Estimated by a model fitted to DFT

Formula; Symmetry; System; Method; Remark; Result
zinc selenide; F-43m; Vac_Zn-mediated Sn_Zn diffusion, zinc-blende, q = -2; estimated DFT (r2SCAN); -; migration barrier 1.62 eV
gallium nitride; P63mc; H_i migration, wurtzite, q = -1; surrogate DFT (r2SCAN); -; migration barrier 1.57 eV
monoclinic HfO2; P21/c; Ti on Hf's site next to W on Hf's site; ML-hybrid DFT (HSE06); -; binding energy (positive if they attract) (Ti_Hf(-1) + W_Hf(-1) → Ti_Hf–W_Hf(-2)) -0.13 eV
2H-molybdenum disulphide; P63/mmc; Ag–Zn defect pair (AgMo–ZnMo); estimated hybrid DFT (HSE06); shallow levels aren't counted; transition level above valence band (-1/-2) 0.76 eV
beta-Ga2O3; C2/m; Na on Ga's site next to Sr on Ga's site; ML-estimated hybrid DFT (HSE06); -; binding energy (positive if they attract) (Na_Ga(-2) + Sr_Ga(-1) → Na_Ga–Sr_Ga(-3)) -0.62 eV
monoclinic ZrO2; P21/c; Ca on Zr's site next to Te on O's site; ML-hybrid DFT (HSE06); -; binding energy (positive if they attract) (Fermi level at the host's own trapped hole's level) 2.02 eV
HfZrO4; Pc; Sb on Zr's site next to a vacancy of O, an ordered alloy; ML-predicted hybrid DFT (HSE06); -; binding energy (positive if they attract) (Sb_Zr(-1) + v_O(0) → Sb_Zr–v_O(-1)) 1.19 eV
zinc-blende silicon carbide; -; I–Cl defect pair (I_Si–Cl_i); surrogate hybrid DFT (HSE06); -; binding energy (positive if they attract) (I_Si(+3) + Cl_i(+1) → I_Si–Cl_i(+4)) -1.34 eV
silicon-I; -; Co–Fe defect pair (Co_Si–Fe_i); ML-hybrid DFT (HSE06); shallow levels aren't counted; transition level above valence band (0/-1) 1.14 eV
calcium fluoride; Fm-3m; Cl–Mn defect pair (Cl_F–Mn_i); ML-hybrid DFT (HSE06); shallow levels aren't counted; transition level below conduction band (+2/+1) 5.05 eV
α-quartz silica; P3221; Sn–N defect pair (Sn_Si–N_i); ML-hybrid DFT (HSE06); shallow levels aren't counted; transition level above valence band (+1/0) 2.58 eV
zinc oxide; P63mc; Vac_Zn-mediated La_Zn diffusion, wurtzite, q = -1; ML-hybrid DFT (HSE06); -; migration barrier 1.81 eV